Machine-learning estimates, not calculations

Pmmn Cu3Ge(100) on P6/mmm CoSn(0001) | ML-r²SCAN+rVV10 | W_sep 3.5 J m-2